Surrogate-model predictions

Q: What does estimated r2SCAN+rVV10 give for F-43m GaAs(110) on Pnma LaScO3(001)?
A: The work of separation is 1.41 J/m^2.

Task: estimate the estimated r2SCAN+rVV10 result for P42/mnm CoGa3(111) on C2/m Ga4GeO8(20-1) (remark: this method failed a lab check: work of separation).
Answer: work of separation 0.87 J/m^2

Task: estimate the estimated r2SCAN+rVV10 result for I41/amd ZrSiO4(110) on I4/mmm Li2CN2(101).
Answer: work of separation 0.71 J/m^2

Task: estimate the estimated r2SCAN+rVV10 result for a Sc5Ge3(0001)/Bi2O2Te(101) stack (remark: this method failed a lab check: work of separation).
Answer: work of separation 2.75 J/m^2